Compound; Functional; Remark; n-type Schottky barrier [eV]
monolayer InSe on VTe2; ML-r2SCAN+rVV10 with HSE06 band edges; this method failed a lab check; 0.78